Machine-learning estimates for known or invented materials

Calculations on the barium calcium tin oxide Ba3CaSn2O6 (P-3m1) with ML-DFT-r2SCAN yield an effective electron mass in the c direction of 1.4 m₀.